Hf1 Mg1 O8 Sb2 [Cmmm, No. 65], at 300 K / ML-r2SCAN+U / isotopically pure lattice thermal conductivity: 21.6 W/m·K
ordered Hg0.5Cd0.25Zn0.25Te [I-42m, No. 121] / ML-r²SCAN / isotropic average of the lattice thermal conductivity tensor at 300 K without isotopic disorder (phonon Boltzmann equation, r2SCAN meta-GGA): 1.02 W/m·K
BaLa2ZnTeSe4 [I4/mcm], at 300 K / ML-r2SCAN+rVV10 / isotopically pure lattice thermal conductivity: 1.04 W/m·K
ordered InSn0.125Ge0.875Se2.625S0.375 [P1, No. 1], at 300 K / ML-r2SCAN+rVV10 / isotopically pure lattice thermal conductivity: 0.98 W/m·K
Bi1 O15 Pt2 Sb1 Sr8 [P4/mmm, No. 123], at 300 K / ML-r²SCAN / isotopically pure lattice thermal conductivity: 2.61 W/m·K
Cd1 In2 S2 Se2 [F-43m, No. 216], at 300 K / ML-r²SCAN / isotopically pure lattice thermal conductivity: 4.4 W/m·K
Hf1 Li2 O4 Rb2 [Cmce, No. 64] / ML-r²SCAN / isotropic average of the lattice thermal conductivity tensor at 300 K without isotopic disorder (phonon Boltzmann equation, r2SCAN meta-GGA): 1.14 W/m·K
Mg5Zn9S14 [C2/c] / ML-r²SCAN / isotropic average of the lattice thermal conductivity tensor at 300 K without isotopic disorder (phonon Boltzmann equation, r2SCAN meta-GGA): 8.7 W/m·K
CsLiSeO3·2H2O [Cm, No. 8], temperature: 300 / ML-r²SCAN / isotropic average of the lattice thermal conductivity tensor at 300 K without isotopic disorder (phonon Boltzmann equation, r2SCAN meta-GGA): 0.98 W/m·K
BaAs2F8 [C2/m], at 300 K / ML-r²SCAN / isotopically pure lattice thermal conductivity: 1.01 W/m·K
Ba2 Be3 H10 [C2/m, No. 12], at 300 K / ML-r²SCAN / isotopically pure lattice thermal conductivity: 3.4 W/m·K
LaCdSe2I [C2/m], at 300 K / ML-r2SCAN+rVV10 / isotopically pure lattice thermal conductivity: 0.77 W/m·K
GeP [R3m], at 300 K / ML-r2SCAN+rVV10 / isotopically pure lattice thermal conductivity: 59 W/m·K
O4 Ra2 V1 [P2_1/c, No. 14], at 300 K / ML-r2SCAN+U / isotopically pure lattice thermal conductivity: 1.01 W/m·K
Ba3 Ge4 O26 Ta6 [P-62m, No. 189], at 300 K / ML-r²SCAN / isotopically pure lattice thermal conductivity: 2.90 W/m·K
Ba1 O6 Si1 U1 [P4_2/m, No. 84] / ML-r2SCAN+rVV10 / isotropic average of the lattice thermal conductivity tensor at 300 K without isotopic disorder (phonon Boltzmann equation, r2SCAN meta-GGA): 2.21 W/m·K